Estimates, from a fitted model

For each compound: ML-estimated electrical resistivity [μΩ-cm]; ML-estimated bulk modulus K [GPa]
Mn3As 300 78
Nd0.05Zr1.95Sb (I4/mmm) 170 103
BaCo2Si9Ge2 53 99
LiPd3Ge2 33 125
ZrCu2 41 123
Y(Ge3Ru)4 310 134
LuNi2Ge2C 53 148
CaCu2As2 (I4/mmm) 52 73
PdPtSi (P-62m) 67 199
BaCr2P2 110 66
Ir0.97S0.1Te1.9 170 101
V0.5Nb0.5O1.01 38 202
LuInCl2 (Fm-3m) 42 33.3
Lu2Cr3B6 (Cmmm) 68 195
Eu(ZnAl)2 22 58
VCrSi 170 182
TiFeCo0.25Te0.03P0.97 180 184
Pt2Sb 57 178
Zr4Sm2S 120 81
Nb4C3N 38 305
Pr3Co29Ge4B10 (P4/nmm) 100 193
As3Au2 130 81
Lu0.02Pr0.98 80 29.8
Gd(Sb3Ru)4 340 102
AlCo3Sn2 52 151
GdGa1.26Si0.74 65 81
ZrCrAl 110 114
HoWB2 56 209
DyPdMg4 30 56
Ti2PO2 (R-3m) 290 144
Ti0.95Gd0.05Pb2 100 71
Zr3Ge 130 112